Formula; Theory; Remark; Estimated Tauc gap [eV]
melt-quenched amorphous Zn₁₅Se₈₅; ML-r²SCAN with HSE06's shift; "a learned potential made the glass; this method failed a lab check"; 1.37
melt-quenched amorphous Ge₄₁Ta₄₁Se₁₈; ML-r²SCAN with HSE06's shift; "a learned potential made the glass; this method failed a lab check"; 2.09
melt-quenched amorphous 48.9ZrO₂–42.4TiO₂–8.7Nb₂O₅ (mol%); ML-r²SCAN with HSE06's shift; "a learned potential made the glass; this method failed a lab check"; 4.22
melt-quenched amorphous 74GeO₂–26TeO₂ (mol%); ML-r²SCAN with HSE06's shift; "a learned potential made the glass; this method failed a lab check"; 4.26
melt-quenched amorphous Ge₁₀Zr₅Se₆₉S₁₆; ML-r²SCAN with HSE06's shift; "a learned potential made the glass; this method failed a lab check"; 1.64
melt-quenched amorphous 88.3ZrO₂–8.4Na₂O–3.4B₂O₃ (mol%); ML-r²SCAN with HSE06's shift; "a learned potential made the glass; this method failed a lab check"; 5.18
melt-quenched amorphous 81B₂O₃–19P₂O₅ (mol%); ML-r²SCAN with HSE06's shift; "a learned potential made the glass; this method failed a lab check"; 7.74
melt-quenched amorphous Ge₅₅S₂₇Se₁₈; ML-r²SCAN with HSE06's shift; "a learned potential made the glass; this method failed a lab check"; 0.71
amorphous Ta45La30Ti25 oxide; ML-r²SCAN with HSE06's shift; "a learned potential made the glass; this method failed a lab check"; 4.52
melt-quenched amorphous 72.4SiO₂–14.9La₂O₃–12.6TiO₂ (mol%); ML-r²SCAN with HSE06's shift; "a learned potential made the glass; this method failed a lab check"; 4.75
melt-quenched amorphous In₁₇Se₆₇Te₁₆; ML-r²SCAN with HSE06's shift; "a learned potential made the glass; this method failed a lab check"; 1.00
melt-quenched amorphous 27.4Ta₂O₅–42TiO₂–30.6ZrO₂ (mol%); ML-r²SCAN with HSE06's shift; "a learned potential made the glass; this method failed a lab check"; 4.34
melt-quenched amorphous 92.5HfO₂–5.9Sc₂O₃–1.6La₂O₃ (mol%); ML-r²SCAN with HSE06's shift; "a learned potential made the glass; this method failed a lab check"; 5.48
melt-quenched amorphous 66.7SiO₂–12.7P₂O₅–10.7Al₂O₃–10B₂O₃ (mol%); ML-r²SCAN with HSE06's shift; "a learned potential made the glass; this method failed a lab check"; 7.54
melt-quenched amorphous 22.7Ta₂O₅–31.9SiO₂–29.4ZrO₂–16HfO₂ (mol%); ML-r²SCAN with HSE06's shift; "a learned potential made the glass; this method failed a lab check"; 5.02
amorphous Nb34Ta10Se56; ML-r²SCAN with HSE06's shift; "a learned potential made the glass; this method failed a lab check"; 2.11